Surrogate-model predictions

{"formula": "diamond cubic Si", "sg": "Fd-3m", "case": "one Cl atom in an interstitial position and one Ag atom in place of a host Si atom side by side", "xc": "ML-HSE06", "association energy for Ag_Si(-1) + Cl_i(0) → Ag_Si–Cl_i(-1) [eV]": 1.45}
{"formula": "wurtzite GaN", "case": "Mn on Ga's site next to P on N's site", "xc": "ML-predicted HSE06", "binding energy (Fermi level at mid-gap) [eV]": 0.64}
{"formula": "θ-Al2O3", "case": "single Ag atom replacing Al next to an extra H atom between lattice sites", "xc": "estimated HSE06", "remark": "shallow levels aren't counted", "transition level above valence band (+1/0) [eV]": 0.71}
{"formula": "α-quartz SiO2", "case": "nearest-neighbor pair of a N interstitial and a vacant Si site", "xc": "ML-HSE06", "remark": "shallow levels aren't counted", "-1/-2 thermodynamic level (from VBM) [eV]": 5.33}
{"formula": "cubic BN", "case": "F_i-Na_i complex", "xc": "ML-HSE06", "binding energy associated with F_i(-1) + Na_i(+1) → F_i–Na_i(0) [eV]": 1.43}
{"formula": "MgO", "sg": "Fm-3m", "case": "interstitially diffusing Co with charge +2, rock-salt", "xc": "estimated r2SCAN", "migration barrier [eV]": 0.57}
{"formula": "SiC", "sg": "P63mc", "case": "vacancy-assisted O on Si sites (with V_Si) [-2], 4H", "xc": "ML-estimated r2SCAN", "diffusion barrier [eV]": 6.42}
{"formula": "monoclinic HfO2", "case": "Al_Hf-Mn_i pair", "xc": "ML-predicted HSE06", "binding energy (positive if they attract) (Al_Hf(-1) + Mn_i(+2) → Al_Hf–Mn_i(+1)) [eV]": 1.64}
{"formula": "La2O3", "case": "+2 state of C(O) diffusing via V(O), hexagonal", "xc": "ML-r2SCAN", "diffusion barrier [eV]": 0.98}
{"formula": "ZrO2", "sg": "P42/nmc", "case": "As migration by the vacancy mechanism, tetragonal, on O's site, paired with a vacancy of O, charge -1", "xc": "ML-r2SCAN", "diffusion barrier [eV]": 3.02}
{"formula": "zinc-blende InP", "case": "complex of Ga substituting for P and substitutional S on the P sublattice", "xc": "surrogate HSE06", "binding energy for Ga_P(-1) + S_P(+1) → Ga_P–S_P(0) [eV]": 0.36}
{"formula": "β-Ga2O3", "case": "In at a site normally held by Ga directly beside a single W atom replacing Ga", "xc": "surrogate HSE06", "binding energy of the +1 complex [eV]": -0.02}